Machine-learning estimates, not calculations

ML-predicted HSE06 run on β-Ga2O3 (C2/m), K on Ga's site next to P on Ga's site (remark: shallow levels aren't counted) finished: transition level above valence band (+2/+1) = 0.84 eV
surrogate HSE06 run on low quartz (SiO2), C–As defect pair (CSi–AsO) (remark: shallow levels aren't counted) finished: transition level above valence band (0/-1) = 4.59 eV
ML-predicted HSE06 run on cubic BN, Ge–F defect pair (GeB–FN) (remark: shallow levels aren't counted) finished: transition level above valence band (0/-1) = 4.65 eV
surrogate HSE06 run on ferroelectric orthorhombic HfO2, Co–P defect pair (Co_{i}–P_{O}) (remark: shallow levels aren't counted) finished: transition level above valence band (+3/+2) = 2.16 eV
estimated HSE06 run on w-AlN, vanadium in an interstitial position next to Mg replacing Al (remark: shallow levels aren't counted) finished: transition level above valence band (+1/0) = 3.33 eV
ML-estimated HSE06 run on zinc-blende SiGe, vacancy–As defect pair (VGe–AsGe), an ordered alloy (remark: shallow levels aren't counted) finished: transition level above valence band (+1/0) = 0.16 eV
ML-predicted HSE06 run on corundum (Al2O3), Co–Hf defect pair (Co_{i}–Hf_{Al}) (remark: shallow levels aren't counted) finished: transition level above valence band (+1/0) = 6.21 eV
ML-HSE06 run on diamond (C), Ni–B defect pair (Ni_{i}–B_{C}) (remark: shallow levels aren't counted) finished: transition level above valence band (+1/0) = 0.24 eV
estimated HSE06 run on diamond cubic Si, Ti–Te defect pair (TiSi–TeSi) (remark: shallow levels aren't counted) finished: transition level above valence band (+1/0) = 0.88 eV
ML-HSE06 run on bixbyite In2O3 (Ia-3, cubic), Si–Na defect pair (SiIn–NaIn) (remark: shallow levels aren't counted) finished: transition level above valence band (+1/0) = 0.77 eV
surrogate HSE06 run on quartz-type GeO2, Na–P defect pair (Na_{i}–P_{Ge}) (remark: shallow levels aren't counted) finished: transition level above valence band (+2/0) = 3.78 eV
surrogate HSE06 run on cubic BAs, Hf–F defect pair (HfB–FAs) (remark: shallow levels aren't counted) finished: transition level above valence band (0/-1) = 1.09 eV
surrogate HSE06 run on rutile SnO2, Mg–Mg defect pair (MgSn–MgSn) (remark: shallow levels aren't counted) finished: transition level above valence band (-3/-4) = 2.66 eV
ML-estimated HSE06 run on ZrHfO4 (Pc, monoclinic), Be–P defect pair (Be_{i}–P_{Hf}), an ordered alloy (remark: shallow levels aren't counted) finished: transition level above valence band (+3/+1) = 3.7 eV
ML-estimated HSE06 run on zinc-blende GaAs, Y–O defect pair (YGa–OAs) (remark: shallow levels aren't counted) finished: transition level above valence band (+1/-1) = 0.89 eV
estimated HSE06 run on monoclinic ZrO2, Sn–Mg defect pair (SnZr–MgZr) (remark: shallow levels aren't counted) finished: transition level above valence band (+1/0) = 0.67 eV
ML-estimated HSE06 run on 2H-MoS2, O–P defect pair (O_{i}–P_{Mo}) (remark: shallow levels aren't counted) finished: transition level above valence band (0/-1) = 0.32 eV
ML-HSE06 run on cubic Y2O3 (Ia-3), Ge on Y's site next to interstitial K (remark: shallow levels aren't counted) finished: transition level above valence band (-1/-2) = 4.83 eV
estimated HSE06 run on β-Si3N4, Mg–Ca defect pair (MgSi–CaSi) (remark: shallow levels aren't counted) finished: transition level above valence band (-3/-4) = 3.28 eV
estimated HSE06 run on rutile TiO2 (P42/mnm), Sc on Ti's site next to interstitial H (remark: shallow levels aren't counted) finished: transition level above valence band (+1/0) = 0.28 eV
ML-HSE06 run on rhombohedral AlLaO3 (R-3c, rhombohedral), Cu–Be defect pair (Cu_{i}–Be_{i}) (remark: shallow levels aren't counted) finished: transition level above valence band (+5/+4) = 0.25 eV
ML-predicted HSE06 run on 2H-WS2 (P63/mmc), Cl on S's site next to a vacancy of S (remark: shallow levels aren't counted) finished: transition level above valence band (+1/0) = 0.49 eV
ML-estimated HSE06 run on Si2N2O (Cmc21), Se on O's site next to interstitial Fe (remark: shallow levels aren't counted) finished: transition level above valence band (+2/+1) = 0.78 eV
estimated HSE06 run on hexagonal La2O3, Zr–Be defect pair (ZrLa–BeLa) (remark: shallow levels aren't counted) finished: transition level above valence band (-2/-3) = 5.08 eV